Estimated by a model fitted to DFT

Mg on C's site next to interstitial vanadium (V, which isn't a vacancy) in C (Fd-3m) was studied in surrogate HSE06 (remark: shallow levels aren't counted), where its charge-state transition level (-1/0) under the CBM equals 1.64 eV. C on Al's site next to interstitial vanadium (V, which isn't a vacancy) in rhombohedral LaAlO3 (R-3c) was studied in ML-HSE06, where its binding energy (positive if they attract) (C_Al(0) + vanadium_i(0) → C_Al–vanadium_i(0)) equals 2.82 eV. Vacancy-assisted B on Mg sites (with V_Mg) in the -1 charge state in MgO (rock-salt) was studied in estimated r2SCAN, where its migration barrier equals 2 eV. F at an interstitial site with Zn on the Si sublattice as its nearest neighbour in 4H-SiC was studied in ML-HSE06, where its fixed-charge binding energy (q = -3) equals -0.76 eV. Interstitial Be with charge +2 in CaF2 (fluorite-type) was studied in surrogate r2SCAN, where its activation energy for migration equals 0.97 eV. Within surrogate HSE06, titanium on the silicon site paired with a hydrogen interstitial in zircon (ZrSiO4) (remark: shallow levels aren't counted) is found to have a charge transition level (-1/-2) below the conduction band minimum of 0.77 eV. Within ML-predicted HSE06, the Ag_In-Cr_i pair in bixbyite In2O3 is found to have a binding energy (attraction positive) for Ag_In(-1) + Cr_i(+3) → Ag_In–Cr_i(+2) of 2.41 eV. S on Cu moving with a neighbouring V_Cu in fcc Cu was studied in surrogate r2SCAN, where its activation energy for migration equals 0.71 eV. The Ta_Al-V_N pair in wurtzite AlN was studied in ML-HSE06, where its E_B (neutral) equals 3.06 eV. Within estimated HSE06, Sn on the In site beside a Fe_In substitution in CuAu-type InGaAs2 (an ordered alloy) (remark: shallow levels aren't counted) is found to have a +1/0 level, VBM-referenced of 0.13 eV. Interstitial Cr directly beside an extra H atom between lattice sites in zinc-blende GaAs was studied in ML-HSE06, where its binding energy (positive if they attract) (Cr_i(0) + H_i(+1) → Cr_i–H_i(+1)) equals 1.06 eV. Within ML-HSE06, Be on the Si sublattice adjacent to Zr occupying one Si site in α-quartz SiO2 is found to have a binding energy of the -1 complex of 0.57 eV. Within ML-predicted HSE06, an interstitial Co atom next to Sc substituting for Hf in monoclinic HfO2 (P21/c) is found to have a binding energy (positive if they attract) (Sc_Hf(-1) + Co_i(-1) → Sc_Hf–Co_i(-2)) of 0.09 eV. A single P atom replacing O as a nearest neighbour of a single Ni interstitial in tetragonal GeO2 was studied in surrogate HSE06 (remark: shallow levels aren't counted), where its +7/+5 ionization level above the VBM equals 0.33 eV. Within estimated r2SCAN, diffusing H interstitials carrying total charge -1 in zinc-blende BAs is found to have a migration barrier of 1.13 eV. The Mg_Ga-Cu_i pair in zinc-blende GaP was studied in surrogate HSE06, where its binding energy (positive if they attract) (between neutral defects) equals 2.7 eV. Within ML-estimated HSE06, Zn on Ge's site next to interstitial O in diamond-cubic Ge (remark: shallow levels aren't counted) is found to have a -1/-2 level relative to the VBM of 0.1 eV. Within surrogate HSE06, P_int carrying total charge -1 in zinc-blende CdTe is found to have a long-range migration barrier of 0.73 eV. The nearest-neighbour configuration of C occupying one N site and a single Cr interstitial in hexagonal BN was studied in ML-predicted HSE06 (remark: shallow levels aren't counted), where its thermodynamic charge transition level (+1/0) from the valence band equals 3.27 eV. Within surrogate HSE06, Sn replacing a Zn atom next to interstitial Cr in wurtzite ZnO is found to have a binding energy (positive if they attract) (between neutral defects) of 0.65 eV. Vacancy-assisted La on Si sites (with V_Si) in TiSi2 (C54) was studied in surrogate r2SCAN, where its hopping barrier for long-range diffusion equals 2.12 eV. Within surrogate r2SCAN, migration of interstitial sulfur in WSe2 (P63/mmc) (bulk 2H, charge 0) is found to have an activation energy for migration of 1.15 eV. As on O moving with a neighbouring V_O, q = +1 in Y2O3 (bixbyite) was studied in estimated HSE06, where its kinetic barrier to long-range diffusion equals 2.29 eV. Within ML-estimated HSE06, a complex of one Cl atom in place of a host O atom and one Ge atom in place of a host Al atom at nearest-neighbour separation in α-Al2O3 is found to have a binding energy (positive if they attract) (Cl_O(-1) + Ge_Al(-1) → Cl_O–Ge_Al(-2)) of 2.17 eV.